Values estimated by a neural network for real and hypothetical materials (not first-principles results)

When Mg12AlGa3Ag4Ru20 in P4/mmm, #123 is calculated with ML-r²SCAN, the N(EF) is 0.8 per eV per atom. When TaPt2Pd in P4/mmm is calculated with ML-r²SCAN, the N(EF) is 0.8 per eV per atom. We ran ML-r²SCAN on Ti5TaCa2 in P4/nmm, #129 and found that its N(EF) is 0.9 per eV per atom. We ran ML-r²SCAN on YMn2GaC in Cmcm, #63 and found that its N(EF) is 0.36 per eV per atom. When Ba2ScS3 in P-3m1, #164 is calculated with ML-r²SCAN, the N(EF) is 0.33 per eV per atom. When Mg2Rh2AgNi5 in P4/mbm, #127 is calculated with ML-r²SCAN, the N(EF) is 0.7 per eV per atom. We ran ML-r²SCAN on Sc6BiP2Se3 in C2/m, #12 and found that its N(EF) is 0.40 per eV per atom. We ran ML-r²SCAN on Ta5Nb2Ti6 in P2/m, #10 and found that its N(EF) is 1.3 per eV per atom. When La2Al19Ga2Ir15 in Immm, #71 is calculated with ML-r²SCAN, the N(EF) is 0.24 per eV per atom. We ran ML-r2SCAN+rVV10 on SrZrSb in P4/nmm, #129 and found that its N(EF) is 0.29 per eV per atom. When Zr9TiCo2Ge4Ir2Os9 in I-4m2, #119 is calculated with ML-r²SCAN, the N(EF) is 0.26 per eV per atom. When Ni7Rh in Fm-3m, #225 is calculated with ML-r²SCAN, the N(EF) is 1.2 per eV per atom. We ran ML-r²SCAN on CePuAlNi4Sn in R-3m and found that its N(EF) is 1.0 per eV per atom. We ran ML-r²SCAN on Th2NiSi2 in C2/m and found that its N(EF) is 0.65 per eV per atom. When Hf3Zn5Cu2Ni6P7 in P-3m1 is calculated with ML-r²SCAN, the N(EF) is 0.27 per eV per atom. We ran ML-r2SCAN+U on Sr6Ca4Fe3AgO20 in P-4m2, #115 and found that its N(EF) is 0.17 per eV per atom. We ran ML-r²SCAN on LaAuIn in C2/m, #12 and found that its N(EF) is 0.58 per eV per atom. We ran ML-r²SCAN on Sr2Pd3AgSb4 in P-4m2, #115 and found that its N(EF) is 0.36 per eV per atom. We ran ML-r²SCAN on Ca2Ag in Pnma and found that its N(EF) is 0.7 per eV per atom. When Ba8PtAgAu2 in P2/m, #10 is calculated with ML-r²SCAN, the N(EF) is 0.7 per eV per atom. When MgAuAs3 in P21/m, #11 is calculated with ML-r²SCAN, the N(EF) is 0.12 per eV per atom. When Ti2CoFe8 in P4/mmm, #123 is calculated with ML-r²SCAN, the N(EF) is 0.50 per eV per atom. When Zr5Ti18Ge3As6O4 in C2/m, #12 is calculated with ML-r²SCAN, the N(EF) is 0.54 per eV per atom. We ran ML-r²SCAN on ZnCuNi2Pt2 in Cmmm, #65 and found that its N(EF) is 0.60 per eV per atom. When VOsAs2 in I4mm is calculated with ML-r²SCAN, the N(EF) is 0.45 per eV per atom. We ran ML-r²SCAN on Y12Zr12Zn3Ga4Cu4Ag in C2/m, #12 and found that its N(EF) is 0.8 per eV per atom. When Ir2TiIn in Cmcm, #63 is calculated with ML-r²SCAN, the N(EF) is 0.31 per eV per atom. We ran ML-r²SCAN on Sr2Au4Pt3Al in P-4m2 and found that its N(EF) is 0.33 per eV per atom. When Ti3Mo3Au2 in R32 is calculated with ML-r²SCAN, the N(EF) is 0.66 per eV per atom. We ran ML-r²SCAN on La6FeZn5 in Immm, #71 and found that its N(EF) is 0.9 per eV per atom. We ran ML-r²SCAN on Y3Th in P63/mmc, #194 and found that its N(EF) is 1.2 per eV per atom. When ScY2 in Cmcm, #63 is calculated with ML-r²SCAN, the N(EF) is 0.9 per eV per atom.